Estimates for ideal, clean interfaces

[ML-predicted r²SCAN+rVV10] BiTaO4(010) covered by PtCoO2(0001) (remark: this method failed a lab check: work of separation): work per unit area to separate the interface into two free surfaces = 1.7 J m-2
[ML-predicted r²SCAN+rVV10] CaTiO3(010) covered by Pd7Se4(100) (remark: this method failed a lab check: work of separation): work per unit area to separate the interface into two free surfaces = 1.1 J m-2
[ML-predicted r²SCAN+rVV10] LuPd(100) covered by GdSb(100): work per unit area to separate the interface into two free surfaces = 2.1 J m-2
[ML-predicted r²SCAN+rVV10] Bi2O2Se(101) covered by PtCoO2(0001) (remark: this method failed a lab check: work of separation): work per unit area to separate the interface into two free surfaces = 2.8 J m-2
[ML-predicted r²SCAN+rVV10] Zr(10-11) covered by hexagonal Co(0001): work per unit area to separate the interface into two free surfaces = 4.3 J m-2
[ML-predicted r²SCAN+rVV10] Na2Te(110) covered by MnIr(110) (remark: this method failed a lab check: work of separation): work per unit area to separate the interface into two free surfaces = 1.2 J m-2
[ML-predicted r²SCAN+rVV10] tetragonal GeO2(110) covered by Ta2C(10-10) (remark: this method failed a lab check: work of separation): work per unit area to separate the interface into two free surfaces = 3.6 J m-2
[ML-predicted r²SCAN+rVV10] Sr2SnS4(100) covered by wurtzite CuI(11-20): work per unit area to separate the interface into two free surfaces = 0.3 J m-2
[ML-predicted r²SCAN+rVV10] Pt(111) on Hf-ended HfB2(0001) (aluminium diboride structure) (remark: this method has passed no lab check, and failed one on pairs that react): reversible work per unit area to separate the interface into two free surfaces = 6.3 J m-2
[ML-predicted r²SCAN+rVV10] ZrRu(110) covered by Ag(100): work per unit area to separate the interface into two free surfaces = 2.8 J m-2
[ML-predicted r²SCAN+rVV10] SrGa2Te4(110) covered by PtSi(011) (remark: this method failed a lab check: work of separation): work per unit area to separate the interface into two free surfaces = 1.2 J m-2
[ML-predicted r²SCAN+rVV10] Mg3Nb6O11(11-20) covered by ThTe(110) (remark: this method failed a lab check: work of separation): work per unit area to separate the interface into two free surfaces = 2 J m-2
[ML-predicted r²SCAN+rVV10] LiOH(001) covered by GaP(100): work per unit area to separate the interface into two free surfaces = 0.4 J m-2
[ML-predicted r²SCAN+rVV10] IrO2(110) covered by Cr(100): work per unit area to separate the interface into two free surfaces = 4.2 J m-2
[ML-predicted r²SCAN+rVV10] ScF3(110) covered by Pd(100) (remark: this method failed a lab check: work of separation): work per unit area to separate the interface into two free surfaces = 0.5 J m-2
[ML-predicted r²SCAN+rVV10] TiW(100) [bcc (100)] covered by Rh(100): work per unit area to separate the interface into two free surfaces = 5.9 J m-2
[ML-predicted r²SCAN+rVV10] Cmcm CrB(010) on Im-3m Mo(110): work per unit area to separate the interface into two free surfaces = 5.4 J m-2
[ML-predicted r²SCAN+rVV10] CdTe(110) covered by SnTe(110): work per unit area to separate the interface into two free surfaces = 0.6 J m-2
[ML-predicted r²SCAN+rVV10] TaN(10-11) [P-6m2] covered by RuB2(001): work per unit area to separate the interface into two free surfaces = 3.8 J m-2
[ML-predicted r²SCAN+rVV10] Re(0001) covered by HfTe2(0001): work per unit area to separate the interface into two free surfaces = 1.2 J m-2
[ML-predicted r²SCAN+rVV10] RuP2(010) covered by CoSn(10-10) (remark: this method failed a lab check: work of separation): work per unit area to separate the interface into two free surfaces = 3.2 J m-2
[ML-predicted r²SCAN+rVV10] P63/mmc Zr(0001) on Fm-3m Ag(110): work per unit area to separate the interface into two free surfaces = 2.9 J m-2
[ML-predicted r²SCAN+rVV10] SrHCl(001) covered by tetragonal YSi2(001) (remark: this method failed a lab check: work of separation): work per unit area to separate the interface into two free surfaces = 0.6 J m-2
[ML-predicted r²SCAN+rVV10] P63/mmc C(0001) on R-3m Bi4Te3(10-14) (remark: this method failed a lab check: work of separation): work per unit area to separate the interface into two free surfaces = 0.3 J m-2